Learned estimates of DFT results for possibly hypothetical materials (not calculations):

When a-SiO₂-Y₂O₃-TiO₂ (22 mol% Y₂O₃ and 3.7 mol% TiO₂, balance SiO₂) is calculated with ML-r2SCAN (remark: a learned potential made the glass), the formation energy per atom is -3.24 eV per atom.

When a-As₄₉Se₂₈S₂₃ is calculated with ML-r2SCAN+D3 (remark: a learned potential made the glass), the formation energy per atom is -0.02 eV per atom.